According to ML-r²SCAN with HSE06 band edges, V3Pd on top of O-terminated diamond (100) (remark: this method failed a lab check) has an electron barrier of 2.78 eV. At the ML-r²SCAN with HSE06 band edges level, NbSi2 on top of GaN (10-10) (remark: this method failed a lab check) shows an electron barrier of 0.68 eV. At the ML-r²SCAN with HSE06 band edges level, Sc3In on top of Cd2SeTe (110) (remark: this method failed a lab check) shows an electron barrier of -0.37 eV. According to ML-r²SCAN with HSE06 band edges, Ti2In5 on top of AlGaN2 (10-10) (remark: this method failed a lab check) has an electron barrier of 1.43 eV. At the ML-r²SCAN with HSE06 band edges level, InBi on top of 6H-SiC (0001) (remark: this method failed a lab check) shows an electron barrier of 1.02 eV. At the ML-r²SCAN with HSE06 band edges level, ZrNi3 on top of diamond (110) (remark: this method failed a lab check) shows an electron barrier of 4.32 eV. According to ML-r²SCAN with HSE06 band edges, NbPtSi on InAs(001) (remark: this method failed a lab check) has an electron barrier of -0.32 eV. According to ML-r²SCAN with HSE06 band edges, ZrSi on top of O-terminated diamond (100) (remark: this method failed a lab check) has an electron barrier of 3.32 eV. According to ML-r²SCAN with HSE06 band edges, MoNi3 on top of c-BN (110) (remark: this method failed a lab check) has an electron barrier of 3.02 eV. At the ML-r²SCAN with HSE06 band edges level, LaPt2 on top of AlGaAs2 (001) (remark: this method failed a lab check) shows an electron barrier of 0.69 eV. At the ML-r²SCAN with HSE06 band edges level, ErH2 on top of CdTe (001) (remark: this method failed a lab check; 4f levels left out) shows an electron barrier of 0.02 eV. At the ML-r²SCAN with HSE06 band edges level, Ni2In3 on top of β-Ga2O3 (001) (remark: this method failed a lab check) shows an electron barrier of 0.96 eV. According to ML-r²SCAN with HSE06 band edges, Mo3Ge on top of Ge (110) (remark: this method failed a lab check) has an electron barrier of 0.57 eV. At the ML-r²SCAN with HSE06 band edges level, CaAg on top of GaAs (100) (remark: this method failed a lab check) shows an electron barrier of 0.24 eV. According to ML-r²SCAN with HSE06 band edges, WB2 on top of AlGaSb2 (001) (remark: this method failed a lab check) has an electron barrier of 0.39 eV. At the ML-r²SCAN with HSE06 band edges level, ScIr2 on top of AlGaN2 (000-1) (remark: this method failed a lab check) shows an electron barrier of 0.80 eV.